Approximate values from a learned model for materials that may not exist (not calculations).

carbon dioxide/gallium arsenide heterojunction by ML-r²SCAN with hybrid band edges (remark: a learned potential made the glass; this method failed a lab check) → ΔE<sub>c</sub> (CO<sub>2</sub> relative to GaAs) 3.40 eV
CdMnSn2O7 (space group Cmcm), (010) surface, from the bulk band edges by ML-HSE06 → ionization potential 7.77 eV
AgYCdSe<sub>3</sub> (space group Cmcm) by ML-r²SCAN and r²SCAN+rVV10 → static dielectric constant ε<sub>0</sub> 16.8
Tm4MoS2P (space group P-3m1) by ML-r²SCAN → bare plasma frequency ω<sub>pl</sub> 2.73 eV
tungsten diphosphide (010) [Cmc2<sub>1</sub>]/copper aluminum ditelluride (001) [I-42d] interface by ML-r²SCAN+rVV10 with HSE06 band edges (remark: this method failed a lab check) → electron barrier height 1.50 eV
SbPS<sub>3</sub> (space group Pnma), Na interstitial (Na<sub>i</sub>) by an ML model of the study of a defect (r²SCAN+rVV10, against HSE06's band edges) (remark: further charges may be stable) → defect formation enthalpy at mid-gap E<sub>F</sub> under the growth conditions most favourable to the defect 0.84 eV
TiPt2Ge (space group P63/mmc), (0001) surface by ML-r²SCAN → surface energy 1.56 J/m^2
ordered Cd<sub>0.2</sub>Zn<sub>0.8</sub>Se (space group R3m) by ML-r²SCAN → conduction-band effective mass 0.124 m_e
TiV<sub>4</sub>Ga<sub>3</sub>Sb<sub>3</sub>W (space group Cmmm) by ML-r²SCAN → room-temperature resistivity 75 micro-ohm cm
VFe contact to 4H-SiC(000-1) by ML-r²SCAN → energy per unit interface area 2.84 J/m^2
V<sub>4</sub>TiHfO<sub>20</sub> (space group Immm), paired Ti-on-O and O-on-Ti antisites, charge: 0 by ML-r²SCAN+rVV10 → energy cost of swapping two nearby atoms 3.54 eV
LaSc7In7BiSe24 (space group Cmc21), (010) surface, from the bulk band edges by ML-r²SCAN+rVV10 → ionization potential 6.26 eV
Mg<sub>3</sub>La contact to 3C-SiC(001) by ML-r²SCAN with HSE06 band edges (remark: this method failed a lab check) → electron barrier height 0.32 eV
scandium monoselenide contact to boron arsenide (001) by ML-r²SCAN with HSE06 band edges (remark: this method failed a lab check) → electron barrier height 1.54 eV
Ca4Nb2O9 (space group P21/c), (010) surface, from the bulk band edges by ML-HSE06 → ionization potential 7.49 eV
Al<sub>2</sub>BaP<sub>2</sub> (space group P2<sub>1</sub>/m), at 300 K by ML-r²SCAN → phonon thermal conductivity of the isotopically pure crystal 4.3 W m⁻¹ K⁻¹
(131) Ni<sub>3</sub>GaSc<sub>2</sub> surface (space group Cmmm) by ML-r²SCAN → electron work function 3.80 eV
VRuRh (space group P4/nmm), (001) surface by ML-RPBE → ΔE<sub>ads</sub>(CO) at the RPBE level -1.34 eV
MgZn3Cr8Se16 (space group Fd-3m) by ML-r²SCAN → hole effective mass m<sub>p</sub>* 2.46 m_e
(101) V<sub>2</sub>ZrSe<sub>4</sub> surface (space group C2/m) by an ML model of the study of adsorption in HSE06 (starting from r²SCAN's structures) → energy of fluorine adsorption with the Heyd–Scuseria–Ernzerhof (HSE06) functional -0.83 eV
Rb2BeSiO4 (space group P63mc) by ML-r²SCAN → r2SCAN electronic dielectric constant 2.74
V2Ga5 on F-terminated diamond(110) by ML-r²SCAN with HSE06 band edges (remark: this method failed a lab check) → electron barrier height 1.03 eV
ZnNa<sub>2</sub>SiS<sub>4</sub> (space group I-4), vacant Na site (Vac<sub>Na</sub>), in the growth that favours it most by ML-r²SCAN with HSE06 band edges (remark: further charges may be stable) → formation energy ΔE<sub>f</sub> with the Fermi level at the center of the bandgap -0.25 eV
(11-20) scandium surface (space group P6<sub>3</sub>/mmc) by ML-r²SCAN → surface energy 1.34 J/m^2